ordered Zn0.25Cd0.75Te (I-42m, No. 121), (102) facet
functional: ML-r2SCAN+rVV10
valence band maximum below the vacuum level: 5.51 eV